Surrogate-model predictions

## hexagonal BN, Be_B-Cr_i pair
estimated HSE06 results
remark: shallow levels aren't counted
location of ε(0/-1) above the valence band edge: 4.98 eV

## bixbyite In2O3, Cu_In-O_i pair
ML-estimated HSE06 results
remark: shallow levels aren't counted
energy of the +2/+1 transition below the conduction band bottom: 2.1 eV

## bixbyite Y2O3, nearest-neighbour pair of P substituting for Y and one O atom in an interstitial position
ML-estimated HSE06 results
binding energy (positive if they attract) (P_Y(+2) + O_i(0) → P_Y–O_i(+2)): 0.36 eV

## α-quartz SiO2, complex of Ga in place of one Si atom and a H interstitial
ML-HSE06 results
neutral complex dissociation energy: 6 eV

## CaF2 in Fm-3m, Hf_Ca-Zn_Ca pair
ML-estimated HSE06 results
binding energy (positive if they attract) (between neutral defects): 1.66 eV

## θ-Al2O3, Si_Al-Ni_i complex
ML-estimated HSE06 results
binding energy, neutral complex from neutral partners: 0.69 eV

## monoclinic HfO2, 1NN complex of an extra N atom between lattice sites with the Ca-on-Hf substitution
ML-predicted HSE06 results
binding energy with pair and constituents neutral: 3.77 eV

## beta-Ga2O3 in C2/m, substitutional Re on the Ga site and substitutional Zr on the Ga site side by side
ML-predicted HSE06 results
remark: shallow levels aren't counted
ε(+3/+2) − E_V: 2.15 eV

## wurtzite ZnO in P63mc, nearest-neighbor pair of a N atom at an interstitial site and Hf at a Zn site
ML-predicted HSE06 results
binding energy (Fermi level at the conduction band's bottom): 1.76 eV

## TiO2, Cl_O with a neighbouring V_O in charge state +1, anatase
ML-estimated r2SCAN results
rate-limiting migration barrier: 2.74 eV

## GeO2, Br_int^-1, rutile
ML-HSE06 results
migration barrier: 0.39 eV

## diamond (C), one C atom in an interstitial position and Si at a site normally held by C on neighbouring sites
ML-predicted HSE06 results
neutral binding energy: 1.21 eV

## zinc-blende SiGe in F-43m, F on Si's site next to interstitial Li, an ordered alloy
surrogate HSE06 results
binding energy (positive if they attract) (between neutral defects): 1.55 eV

## HfSiO4 in I41/amd, Na at a site normally held by Hf paired with the O monovacancy at nearest-neighbour distance
ML-estimated HSE06 results
pair binding energy (Na_Hf(-1) + v_O(+2) → Na_Hf–v_O(+1)): 1.81 eV

## rhombohedral LaAlO3, calcium on the lanthanum site paired with manganese replacing a lanthanum atom
ML-estimated HSE06 results
remark: shallow levels aren't counted
location of ε(-1/-2) above the valence band edge: 2.24 eV

## crystalline InGaZnO4, with Ga and Zn ordered in rows, nearest-neighbor pair of substitutional Sr on the Zn sublattice and substitutional Li on the Ga sublattice
estimated HSE06 results
remark: shallow levels aren't counted
ε(+1/0) − E_V: 0.5 eV